Estimates for ideal, clean interfaces

At the ML-predicted r2SCAN+rVV10 level, P63/mmc Nb2GaC(0001) on R3c BiAlO3(11-20) (remark: this method failed a lab check: work of separation) shows a W_sep of 3.82 J/m^2.

At the ML-predicted r2SCAN+rVV10 level, the polar orthorhombic hafnia-type hafnium oxide (100)–ruthenium(0001) interface (remark: this method failed a lab check: a work of adhesion's change between two substrates) shows a W_sep of 1.55 J/m^2.

At the ML-predicted r2SCAN+rVV10 level, orthorhombic ScAlN₂(110) [wurtzite (10-10)] with a cubic LuPd(100) overlayer (remark: this method failed a lab check: work of separation) shows a W_sep of 2.21 J/m^2.

According to ML-predicted r2SCAN+rVV10, Pm-3m Sc3InN(100) on Fm-3m Ni(111) has a W_sep of 3.65 J/m^2.

At the ML-predicted r2SCAN+rVV10 level, hexagonal tantalum disilicide (0001) with a hexagonal chromium aluminum carbide (0001) overlayer shows a W_sep of 5.67 J/m^2.

According to ML-predicted r2SCAN+rVV10, Fm-3m Ni(111) on C2/m TaSb2(20-1) has a W_sep of 2.59 J/m^2.

According to ML-predicted r2SCAN+rVV10, Pnma Ni3B(010) on P63/mmc MoSe2(0001) (remark: this method failed a lab check: work of separation) has a W_sep of 1.53 J/m^2.

According to ML-predicted r2SCAN+rVV10, rhombohedral Ti₅Al₂C₃(0001) with an orthorhombic hafnium disilicide (010) overlayer has a W_sep of 5.14 J/m^2.